# Predictions of a model fitted to DFT for possibly hypothetical materials (not simulated directly)

KO7Si2Ta (P4bm), temp. 300 K
functional: ML-DFT (r2SCAN)
lattice thermal conductivity without isotope scattering: 2.07 W/m·K

CoNi2O9Rb6 (C2221)
functional: ML-DFT (r2SCAN)
remark: without LO-TO splitting
highest Γ-point phonon frequency: 777 cm⁻¹

Dy4Be4Al3Si3As11 (P-3m1), Al on Dy's site, in the growth that favours it most
functional: ML-r2SCAN+rVV10 with HSE06 band edges
remark: further charges may be stable
formation energy ΔEf with the Fermi level at the center of the bandgap: 1.10 eV

monolayer h-BN on NiTe2
functional: ML-r2SCAN+rVV10 with HSE06 band edges
remark: this method failed a lab check
n-type Schottky barrier: 3.41 eV

C4NZr8 (R-3m), neutral N-site vacancy (V(N)), N-rich regime
functional: ML-DFT (r2SCAN)
ΔEf: 4.05 eV

amorphous As0.35Te0.23S0.18Ga0.12Sb0.12
functional: ML-r2SCAN+D3
remark: a learned potential made the glass
E_form: -0.11 eV per atom

MgO7Ti3 (Cc)
functional: ML-hybrid DFT (HSE06)
ε(0): 39.4

crystalline TaAlC2 on amorphous Al2O3
functional: ML-DFT (r2SCAN)
remark: a learned potential made the glass
work of separation with slabs frozen at the interface geometry: 1.67 J/m²